Surrogate-model predictions

Within ML-estimated r2SCAN+rVV10, cubic TiCoSb(110)/cubic Ag₃PO₄(110) is found to have a work of separation W_sep of 2.1 J m-2.
cubic Ge(100)/sulvanite-type Cu₃TaTe₄(100) was studied in ML-estimated r2SCAN+rVV10, where its work of separation W_sep equals 0.8 J m-2.
Fm-3m ZrB12(110) on Pnnm NiSb2(010) was studied in ML-estimated r2SCAN+rVV10, where its work of separation W_sep equals 2.1 J m-2.
Fm-3m Cu(111) on I4/mcm Hf2Si(101) was studied in ML-estimated r2SCAN+rVV10, where its work of separation W_sep equals 3.2 J m-2.
Within ML-estimated r2SCAN+rVV10, PbFCl-type CaHBr(001)/tetragonal SrS₂(112) is found to have a work of separation W_sep of 0.3 J m-2.
Within ML-estimated r2SCAN+rVV10, hexagonal V₂AlC(0001)/trigonal Ti₃O(10-11) is found to have a work of separation W_sep of 4.1 J m-2.
Within ML-estimated r2SCAN+rVV10, the Pd-terminated PdCoO₂(0001)–Sn(100) interface (remark: this method has passed no lab check, and failed one on pairs that react) is found to have a work of separation W_sep of 3.9 J m-2.
Within ML-estimated r2SCAN+rVV10, trigonal Ti₃O(10-10)/wolframite InNbO₄(010) (remark: this method failed a lab check: work of separation) is found to have a work of separation W_sep of 3.3 J m-2.
Within ML-estimated r2SCAN+rVV10, Pnma IrSi(101) on I4/mcm Hf2Ge(101) is found to have a work of separation W_sep of 3.6 J m-2.
tetragonal CoSn₂(110)/δ-NbN(100) was studied in ML-estimated r2SCAN+rVV10, where its work of separation W_sep equals 1.3 J m-2.
Pm-3m TaIr3(110) on P4/mbm Nb3B2(110) was studied in ML-estimated r2SCAN+rVV10, where its work of separation W_sep equals 5.4 J m-2.
Within ML-estimated r2SCAN+rVV10, cubic ScPt₃(110)/rutile IrO₂(100) is found to have a work of separation W_sep of 3.2 J m-2.